Machine-learning estimates, not calculations

- HfO2 in Pca2_1, S–As defect pair (S_{O}–As_{Hf}): ML-estimated DFT-HSE06 (remark: shallow levels aren't counted) trap level Et − Ev (1+/1-) 3.59 eV
- monoclinic Ga2O3, Te–B defect pair (Te_{O}–B_{Ga}): ML-DFT-HSE06 (remark: shallow levels aren't counted) trap level Et − Ev (5+/4+) 0.33 eV